a-SiO2-B2O3-CaO-La2O3 (molar ratio 74.4:12.8:9.3:3.5) by ML-r²SCAN with HSE06's shift (remark: a learned potential made the glass; this method failed a lab check) -> estimated optical band gap (Tauc) 6.81 eV
a-Y2O3-TiO2-SiO2-Al2O3 (molar ratio 25.5:47:18.8:8.7) by ML-r²SCAN with HSE06's shift (remark: a learned potential made the glass; this method failed a lab check) -> estimated optical band gap (Tauc) 4.48 eV
amorphous B59Hf32Ta9 oxide by ML-r²SCAN with HSE06's shift (remark: a learned potential made the glass; this method failed a lab check) -> estimated optical band gap (Tauc) 5.43 eV
a-YO1.33N0.12 by ML-r²SCAN with HSE06's shift (remark: a learned potential made the glass; this method failed a lab check) -> estimated optical band gap (Tauc) 3.78 eV
a-HfO2-Al2O3-ZrO2 (molar ratio 63.2:31.6:5.3) by ML-r²SCAN with HSE06's shift (remark: a learned potential made the glass; this method failed a lab check) -> estimated optical band gap (Tauc) 5.65 eV
a-Si48Ge26As16Te10 by ML-r²SCAN with HSE06's shift (remark: a learned potential made the glass; this method failed a lab check) -> estimated optical band gap (Tauc) 0.82 eV
amorphous Ba42Zr32B26 oxynitride with 11% N by ML-r²SCAN with HSE06's shift (remark: a learned potential made the glass; this method failed a lab check) -> estimated optical band gap (Tauc) 4.32 eV
a-Se54Si31Ge15 by ML-r²SCAN with HSE06's shift (remark: a learned potential made the glass; this method failed a lab check) -> estimated optical band gap (Tauc) 1.71 eV
a-La2O3-HfO2-SiO2 (molar ratio 31.6:55.3:13.2) by ML-r²SCAN with HSE06's shift (remark: a learned potential made the glass; this method failed a lab check) -> estimated optical band gap (Tauc) 5.54 eV
amorphous Ti35Zr33Lu20Y12 oxide by ML-r²SCAN with HSE06's shift (remark: a learned potential made the glass; this method failed a lab check) -> estimated optical band gap (Tauc) 4.40 eV
a-Si0.79B0.21O0.81N0.72 by ML-r²SCAN with HSE06's shift (remark: a learned potential made the glass; this method failed a lab check) -> estimated optical band gap (Tauc) 5.11 eV
amorphous Si52Ta48 oxynitride with 27% N by ML-r²SCAN with HSE06's shift (remark: a learned potential made the glass; this method failed a lab check) -> estimated optical band gap (Tauc) 3.78 eV
a-Se75S21P4 by ML-r²SCAN with HSE06's shift (remark: a learned potential made the glass; this method failed a lab check) -> estimated optical band gap (Tauc) 1.61 eV
a-Nb2O5-Al2O3 (molar ratio 89:11) by ML-r²SCAN with HSE06's shift (remark: a learned potential made the glass; this method failed a lab check) -> estimated optical band gap (Tauc) 4.19 eV
a-Bi43Se38Ge19 by ML-r²SCAN with HSE06's shift (remark: a learned potential made the glass; this method failed a lab check) -> estimated optical band gap (Tauc) 0.84 eV
amorphous Mg91Hf9 oxide by ML-r²SCAN with HSE06's shift (remark: a learned potential made the glass; this method failed a lab check) -> estimated optical band gap (Tauc) 4.61 eV